{"compound": "ordered YPd₂Ga₀.₅Al₀.₅", "space_group": "P3̄m1, #164", "method": "ML-r2SCAN meta-GGA", "bulk resistivity × electron mean free path [×10⁻¹⁶ Ω m²]": 11.7}
{"compound": "VAuSi", "space_group": "F4̄3m, #216", "method": "ML-r2SCAN meta-GGA", "bulk resistivity × electron mean free path [×10⁻¹⁶ Ω m²]": 22.2}
{"compound": "ordered Zr₀.₂₅Ti₀.₇₅Se₂", "space_group": "R3̄m, #166", "method": "ML-r2SCAN+rVV10", "bulk resistivity × electron mean free path [×10⁻¹⁶ Ω m²]": 194}
{"compound": "SmPdSb2", "space_group": "Amm2", "method": "ML-r2SCAN meta-GGA", "bulk resistivity × electron mean free path [×10⁻¹⁶ Ω m²]": 17.9}
{"compound": "Ba₂InSn₇", "space_group": "P4̄m2, #115", "method": "ML-r2SCAN meta-GGA", "bulk resistivity × electron mean free path [×10⁻¹⁶ Ω m²]": 20.8}
{"compound": "Li₂AgAl", "space_group": "F4̄3m, #216", "method": "ML-r2SCAN meta-GGA", "bulk resistivity × electron mean free path [×10⁻¹⁶ Ω m²]": 9.1}
{"compound": "Ba4Co3Rh", "space_group": "Pmm2", "method": "ML-r2SCAN meta-GGA", "bulk resistivity × electron mean free path [×10⁻¹⁶ Ω m²]": 56.5}
{"compound": "Ti₆Rh₅Ge", "space_group": "Immm, #71", "method": "ML-r2SCAN meta-GGA", "bulk resistivity × electron mean free path [×10⁻¹⁶ Ω m²]": 15.1}
{"compound": "YHf₂GaN", "space_group": "Cmcm, #63", "method": "ML-r2SCAN meta-GGA", "bulk resistivity × electron mean free path [×10⁻¹⁶ Ω m²]": 16.2}
{"compound": "Ta2Pt9In", "space_group": "P4/mmm", "method": "ML-r2SCAN meta-GGA", "bulk resistivity × electron mean free path [×10⁻¹⁶ Ω m²]": 27.0}
{"compound": "K₂CdSn", "space_group": "P6₃/mmc, #194", "method": "ML-r2SCAN meta-GGA", "bulk resistivity × electron mean free path [×10⁻¹⁶ Ω m²]": 377}
{"compound": "Y₂Co₅Si", "space_group": "I4mm, #107", "method": "ML-r2SCAN meta-GGA", "bulk resistivity × electron mean free path [×10⁻¹⁶ Ω m²]": 29.1}
{"compound": "CaZnBi", "space_group": "F4̄3m, #216", "method": "ML-r2SCAN+rVV10", "bulk resistivity × electron mean free path [×10⁻¹⁶ Ω m²]": 16.2}
{"compound": "perovskite Ti₃AlC", "method": "ML-r2SCAN meta-GGA", "bulk resistivity × electron mean free path [×10⁻¹⁶ Ω m²]": 15.2}
{"compound": "Ba2TaOs4O9", "space_group": "P4/mmm", "method": "ML-r2SCAN meta-GGA", "bulk resistivity × electron mean free path [×10⁻¹⁶ Ω m²]": 32.9}
{"compound": "Y₇Ge₂P₃Ru₃O₇", "space_group": "P4/nmm, #129", "method": "ML-r2SCAN meta-GGA", "bulk resistivity × electron mean free path [×10⁻¹⁶ Ω m²]": 38.6}
{"compound": "ordered Ag₃Ga₀.₅Al₀.₅", "space_group": "P4/mmm, #123", "method": "ML-r2SCAN meta-GGA", "bulk resistivity × electron mean free path [×10⁻¹⁶ Ω m²]": 9.5}
{"compound": "La₄Pd₃Ag", "space_group": "Pmm2, #25", "method": "ML-r2SCAN meta-GGA", "bulk resistivity × electron mean free path [×10⁻¹⁶ Ω m²]": 14.2}
{"compound": "Ba2Fe2CP2", "space_group": "C2/m", "method": "ML-r2SCAN meta-GGA", "bulk resistivity × electron mean free path [×10⁻¹⁶ Ω m²]": 87}
{"compound": "Mo₂Mn₄Al₃C₃", "space_group": "P321, #150", "method": "ML-r2SCAN meta-GGA", "bulk resistivity × electron mean free path [×10⁻¹⁶ Ω m²]": 27.4}
{"compound": "FePd₄Co₅", "space_group": "C2/m, #12", "method": "ML-r2SCAN meta-GGA", "bulk resistivity × electron mean free path [×10⁻¹⁶ Ω m²]": 10.1}
{"compound": "Ba₆AuIn₂", "space_group": "P4₂/mnm, #136", "method": "ML-r2SCAN meta-GGA", "bulk resistivity × electron mean free path [×10⁻¹⁶ Ω m²]": 68}
{"compound": "La₃Rh₉InB₂", "space_group": "P3̄m1, #164", "method": "ML-r2SCAN meta-GGA", "bulk resistivity × electron mean free path [×10⁻¹⁶ Ω m²]": 18.3}
{"compound": "LaCuAgSn₂", "space_group": "I4̄m2, #119", "method": "ML-r2SCAN meta-GGA", "bulk resistivity × electron mean free path [×10⁻¹⁶ Ω m²]": 21.4}